Values estimated by a neural network for known or invented materials (not first-principles results)

With ML-r²SCAN+rVV10, we obtain for MgSnAs2 (magnesium tin arsenide) (I-42d) a mean linear thermal expansion at 300 K of 4.6 ppm/K.
With ML-r²SCAN, quasi-harmonic to first order, we obtain for MgTc2Rh (Pmm2) a mean linear thermal expansion at 300 K by r2SCAN of 8.3 10⁻⁶/K.
With ML-r²SCAN, quasi-harmonic to first order, we obtain for Nb4N5 (niobium nitride) (I4/m) a mean linear thermal expansion at 300 K by r2SCAN of 6.6 10⁻⁶/K.
With ML-r²SCAN, quasi-harmonic to first order, we obtain for ScVN (scandium vanadium nitride) (P4/nmm) a mean linear thermal expansion at 300 K by r2SCAN of 6.9 10⁻⁶/K.
With ML-DFT-r2SCAN, we obtain for Y3LuO6 (yttrium lutetium oxide) (R-3) a mean linear thermal expansion at 300 K of 6.2 ppm/K.
With ML-r²SCAN, quasi-harmonic to first order, we obtain for intermetallic TiCoNi2 (Amm2) a mean linear thermal expansion at 300 K by r2SCAN of 10.3 10⁻⁶/K.
Calculations on NbHf2C2 (niobium hafnium carbide) (R-3m) with ML-r²SCAN, quasi-harmonic to first order yield a mean linear thermal expansion at 300 K by r2SCAN of 5.2 10⁻⁶/K.
With ML-r²SCAN+rVV10, quasi-harmonic to first order, we obtain for RuTeS (P213) a mean linear thermal expansion at 300 K by r2SCAN of 7.1 10⁻⁶/K.